# A fitted model's guesses for real and hypothetical materials (not first-principles results)

Task: estimate the ML-r²SCAN+U result for β-YF3-type SmF3.
Answer: highest longitudinal phonon frequency at gamma 492 cm-1

Task: estimate the ML-r²SCAN+rVV10 result for K2Ga5Si5Ag3Te20 (space group I-4).
Answer: highest longitudinal phonon frequency at gamma 377 cm-1

Q: What does ML-r²SCAN+U give for CuSnO2 (space group R-3m)?
A: The highest longitudinal phonon frequency at gamma is 672 cm-1.

Task: estimate the ML-r²SCAN result for NiBa(CO3)2 (space group R-3).
Answer: highest longitudinal phonon frequency at gamma 1554 cm-1

Task: estimate the ML-r²SCAN+U+rVV10 result for K3NaMgCl6 (space group Aea2).
Answer: highest longitudinal phonon frequency at gamma 332 cm-1

Q: What does ML-r²SCAN+rVV10 give for Ba5SnTe6 (space group C2/m)?
A: The highest longitudinal phonon frequency at gamma is 141 cm-1.

Task: estimate the ML-r²SCAN result for Ba3CaPtO6 (space group R-3c).
Answer: highest longitudinal phonon frequency at gamma 569 cm-1

Task: estimate the ML-r²SCAN result for Li3GaGeO5 (space group Pc).
Answer: highest longitudinal phonon frequency at gamma 848 cm-1

Task: estimate the ML-r²SCAN+U result for CoSbO4 (space group Cmmm).
Answer: highest longitudinal phonon frequency at gamma 811 cm-1

Task: estimate the ML-r²SCAN+rVV10 result for FrNa2AsS4 (space group P4/mbm).
Answer: highest longitudinal phonon frequency at gamma 437 cm-1

Q: What does ML-r²SCAN give for Ho5Y3O12 (space group I212121)?
A: The highest longitudinal phonon frequency at gamma is 611 cm-1.

Q: What does ML-r²SCAN+U give for Ca2MgBe3O6 (space group R-3m)?
A: The highest longitudinal phonon frequency at gamma is 1060 cm-1.

Task: estimate the ML-r²SCAN+U result for NaCu3Rh2O6 (space group Pc).
Answer: highest longitudinal phonon frequency at gamma 656 cm-1

Q: What does ML-r²SCAN+U give for BaTbMn4Mo2O12 (space group Pmn21)?
A: The highest longitudinal phonon frequency at gamma is 779 cm-1.

Task: estimate the ML-r²SCAN+U result for Fe2MnSi2O7 (space group P-421m).
Answer: highest longitudinal phonon frequency at gamma 1080 cm-1

Task: estimate the ML-r²SCAN+U result for MnGa2F6 (space group Imma).
Answer: highest longitudinal phonon frequency at gamma 622 cm-1

Q: What does ML-r²SCAN give for Na2NiAs4Se2S5 (space group C2/c)?
A: The highest longitudinal phonon frequency at gamma is 389 cm-1.

Task: estimate the ML-r²SCAN+U result for MgMnGe2O6 (space group C2/c).
Answer: highest longitudinal phonon frequency at gamma 875 cm-1

Task: estimate the ML-r²SCAN result for LiTiO(AsO4) (space group Pnma).
Answer: highest longitudinal phonon frequency at gamma 1023 cm-1

Task: estimate the ML-r²SCAN result for AgBSeS (space group P21).
Answer: highest longitudinal phonon frequency at gamma 786 cm-1

Task: estimate the ML-r²SCAN result for Zn4SrSe5 (space group Cm).
Answer: highest longitudinal phonon frequency at gamma 258 cm-1

Task: estimate the ML-r²SCAN+rVV10 result for ordered CaTe0.25Se0.75 (space group P2/c).
Answer: highest longitudinal phonon frequency at gamma 262 cm-1

Q: What does ML-r²SCAN+rVV10 give for MnSn5Se6 (space group C2/m)?
A: The highest longitudinal phonon frequency at gamma is 181 cm-1.

Task: estimate the ML-r²SCAN+U result for BaV2O6 (space group C2).
Answer: highest longitudinal phonon frequency at gamma 1015 cm-1